Surrogate-model predictions

Co2B(110)/Zn(0001) stack / ML-estimated r2SCAN+rVV10 / separation work 3.5 J m⁻²
Nb-terminated Nb2AlC(0001) (211 MAX structure) covered by AgMg(110) / ML-estimated r2SCAN+rVV10 (remark: this method has passed no lab check, and failed one on pairs that react) / ideal work of separation (W_sep) 3.3 J m⁻²
Ta2C(0001) (anti-CdI2 structure) covered by Ru(0001) / ML-estimated r2SCAN+rVV10 (remark: this method has passed no lab check, and failed one on pairs that react) / ideal work of separation (W_sep) 6.1 J m⁻²
GeSe(001)/Li3N(10-10) stack / ML-estimated r2SCAN+rVV10 / separation work 1 J m⁻²
TbZn(100)/CdCN2(01-12) stack / ML-estimated r2SCAN+rVV10 (remark: this method failed a lab check: work of separation) / separation work 2.1 J m⁻²
SrSn(111)/BaAu2O4(112) stack / ML-estimated r2SCAN+rVV10 (remark: this method failed a lab check: work of separation) / separation work 3.4 J m⁻²
CuInSe2(110)/ZnGeAs2(110) stack / ML-estimated r2SCAN+rVV10 / separation work 1.3 J m⁻²
R-3m PtCoO2(01-12) on P63/mmc NiSb(10-11) / ML-estimated r2SCAN+rVV10 / separation work 1.9 J m⁻²
LaOF(101)/K2PtCl4(100) stack / ML-estimated r2SCAN+rVV10 / separation work 0.3 J m⁻²
P63/mmc Ti2GaN(0001) on R-3c Ti2O3(01-12) / ML-estimated r2SCAN+rVV10 / separation work 2.7 J m⁻²
Ta2C(0001)/SrAg5(0001) stack / ML-estimated r2SCAN+rVV10 / separation work 3.1 J m⁻²
TaSi2(10−11) (C40 structure) covered by Pt3Sn(111) / ML-estimated r2SCAN+rVV10 (remark: this method has passed no lab check, and failed one on pairs that react) / ideal work of separation (W_sep) 3.5 J m⁻²